Surrogate-model predictions

According to ML-HSE06, the Zn-Zr pair (Zn_Ge–Zr_Ge) in rutile germanium oxide in No. 136 (remark: shallow levels aren't counted) has a (−/2−) CTL above the VBM of 1.28 eV.
At the surrogate HSE06 level, Fe on Ce's site next to a vacancy of O in fluorite CeO2 (remark: shallow levels aren't counted) shows a (3+/2+) CTL above the VBM of 0.73 eV.
According to ML-HSE06, Ag on Si's site next to As on Si's site in β-Si3N4 in P63/m has a binding energy for neutral pair from neutral constituents (isolated defects minus complex) of 4.01 eV.
According to estimated r²SCAN, Ni-vacancy-assisted migration of Ni-site F in NiSi (nickel monosilicide) in No. 62 (orthorhombic) has a migration barrier of 1.97 eV.
At the surrogate HSE06 level, Ba on Ga's site next to interstitial Cr in β-Ga2O3 in C2/m shows a binding energy for Ba_Ga[−] + Cr_i[3+] → (Ba_Ga–Cr_i)[2+] (isolated defects minus complex) of 1.53 eV.
According to ML-HSE06, the P-Co pair (P_Mo–Co_i) in molybdenite (molybdenum(IV) sulfide) in No. 194 has a binding energy for neutral pair from neutral constituents (isolated defects minus complex) of 1.69 eV.
According to surrogate r²SCAN, Si-vacancy-assisted migration of Si-site Fe in Si (elemental silicon) (neutral charge state) has a migration barrier of 1.27 eV.
According to estimated r²SCAN, Mn hopping between interstitial positions in Ge (germanium) (2+ charge state) has a migration barrier of 0.48 eV.